According to ML-HSE06 with spin–orbit coupling, In0.375Ga0.625P/ZnSe on In0.625Al0.3125Ga0.0625P(001) (remark: this method failed a lab check) has a VBO (In₀.₃₇₅Ga₀.₆₂₅P relative to ZnSe) of 0.5 eV.
According to ML-r2SCAN+U, monoclinic La₅W₂O₁₂ [#12] has an effective hole mass of 10 m0.
According to ML-DFT-PBEsol, Ta5Zn2In [I-4m2] has a bulk modulus of 174 GPa.
According to an ML model of a dielectric-dependent hybrid with spin–orbit coupling, Ba0.5Pb0.5Ti0.75Ge0.25O3/LaScO3 on Ba0.5Ca0.5SnO3(001) (remark: this method failed a lab check) has a VBO (Ba₀.₅Pb₀.₅Ti₀.₇₅Ge₀.₂₅O₃ relative to LaScO₃) of 0.6 eV.